Machine-learning estimates, not calculations

surrogate r²SCAN+rVV10 predicts that a film of TiO2(101) (P4_2/mnm) on Sb2TeSe2(0001) has an ideal work of separation (W_sep) of 0.29 J m⁻².
surrogate r²SCAN+rVV10 gives a film of ThRh3(100) on PaIr3(100) an ideal work of separation (W_sep) of 5.97 J m⁻².
surrogate r²SCAN+rVV10 gives a film of Rh(111) on Cr5B3(001) an ideal work of separation (W_sep) of 6.2 J m⁻².
surrogate r²SCAN+rVV10 gives a film of SrMg(100) on Er(0001) an ideal work of separation (W_sep) of 1.77 J m⁻².
surrogate r²SCAN+rVV10 gives Pm-3m Pd3Sn(110) on F-43m AlAs(110) (remark: this method failed a lab check: work of separation) an ideal work of separation (W_sep) of 2.05 J m⁻².
surrogate r²SCAN+rVV10 predicts that a film of Xe(100) on BaSnO3(100) has an ideal work of separation (W_sep) of 0.27 J m⁻².
surrogate r²SCAN+rVV10 gives a film of BaS3(001) on CdTe(110) an ideal work of separation (W_sep) of 0.38 J m⁻².
surrogate r²SCAN+rVV10 gives a film of hexagonal CuAlO2(10-10) on Cu2ZnSnS4(100) an ideal work of separation (W_sep) of 0.82 J m⁻².
surrogate r²SCAN+rVV10 predicts that a film of LaPd3(100) on Nb2Se9(001) (remark: this method failed a lab check: work of separation) has an ideal work of separation (W_sep) of 2.31 J m⁻².
surrogate r²SCAN+rVV10 gives a film of Ti3InN(111) on Pd3Sn(111) an ideal work of separation (W_sep) of 3.85 J m⁻².
surrogate r²SCAN+rVV10 predicts that Pm-3m HoTl(111) on Ibam Ti6Ge5(110) has an ideal work of separation (W_sep) of 2.6 J m⁻².
surrogate r²SCAN+rVV10 gives P41212 Ti5Si4(001) on Pm-3n V3Sn(100) an ideal work of separation (W_sep) of 4.41 J m⁻².
surrogate r²SCAN+rVV10 gives a film of RbSmS2(0001) on AgInS2(101) an ideal work of separation (W_sep) of 0.33 J m⁻².
surrogate r²SCAN+rVV10 gives Pnnm NiSb2(110) on Fm-3m ScS(100) an ideal work of separation (W_sep) of 1.08 J m⁻².
surrogate r²SCAN+rVV10 predicts that a film of monoclinic Al2O3(100) on BaHfN2(001) has an ideal work of separation (W_sep) of 0.69 J m⁻².
surrogate r²SCAN+rVV10 predicts that a film of δ-NbN(100) on NdCd(100) has an ideal work of separation (W_sep) of 1.93 J m⁻².
surrogate r²SCAN+rVV10 gives a film of Ti2Se(110) on Tm(0001) an ideal work of separation (W_sep) of 2.85 J m⁻².
surrogate r²SCAN+rVV10 gives P6222 CrSi2(10-10) on P42/ncm AuBr(001) an ideal work of separation (W_sep) of 1.04 J m⁻².
surrogate r²SCAN+rVV10 predicts that a film of Na2HgO2(001) on RbLaO2(10-14) has an ideal work of separation (W_sep) of 0.48 J m⁻².
surrogate r²SCAN+rVV10 gives Pm-3m YPt3(110) on Pbcn V2C(110) an ideal work of separation (W_sep) of 5.68 J m⁻².
surrogate r²SCAN+rVV10 predicts that Pnnm PtGe2(010) on Fm-3m LaN(100) (remark: this method failed a lab check: work of separation) has an ideal work of separation (W_sep) of 1.55 J m⁻².
surrogate r²SCAN+rVV10 gives the Re(0001)/Ca-terminated CaSnO3(010) interface (remark: this method failed a lab check: a work of adhesion's change between two substrates) a separation work of 1.3 J m⁻².
surrogate r²SCAN+rVV10 gives a film of CaO2(001) on Si2N2O(010) an ideal work of separation (W_sep) of 2.18 J m⁻².
surrogate r²SCAN+rVV10 gives I4/mcm Co2B(101) on Fm-3m Cu(111) an ideal work of separation (W_sep) of 3.47 J m⁻².
surrogate r²SCAN+rVV10 predicts that a film of BaH2(011) on BaAu2O4(112) has an ideal work of separation (W_sep) of 3.06 J m⁻².
surrogate r²SCAN+rVV10 gives a film of FeNi(001) on tetragonal MoO2(001) an ideal work of separation (W_sep) of 2.68 J m⁻².
surrogate r²SCAN+rVV10 predicts that a film of Cu2SnTe3(010) on Ta2N(11-2-1) has an ideal work of separation (W_sep) of 1.9 J m⁻².
surrogate r²SCAN+rVV10 gives a film of Ca(110) on hexagonal La(0001) an ideal work of separation (W_sep) of 1.25 J m⁻².
surrogate r²SCAN+rVV10 gives a film of NbGe2(10-10) on PtAs2(110) (remark: this method failed a lab check: work of separation) an ideal work of separation (W_sep) of 2.33 J m⁻².
surrogate r²SCAN+rVV10 predicts that a film of LaMg(110) on LaRhO3(100) (remark: this method failed a lab check: work of separation) has an ideal work of separation (W_sep) of 4.53 J m⁻².
surrogate r²SCAN+rVV10 predicts that a film of NbGe2(10-11) on RuAl2(101) (remark: this method failed a lab check: work of separation) has an ideal work of separation (W_sep) of 2.92 J m⁻².
surrogate r²SCAN+rVV10 predicts that a film of HfSi2(021) on FeAl6(001) has an ideal work of separation (W_sep) of 2.53 J m⁻².